Estimates for ideal, clean interfaces

| Crystal | Theory | Remark | Result |
|---|---|---|---|
| TiAl3(112) on a Si2N2O(100) substrate | estimated r2SCAN+rVV10 | this method failed a lab check: work of separation | interface separation energy 2.9 J/m2 |
| Pt(111)–BaO-terminated BaZrO3(001) interface | estimated r2SCAN+rVV10 | this method failed a lab check: a work of adhesion's change between two substrates | work of interfacial separation per unit area 1 J/m2 |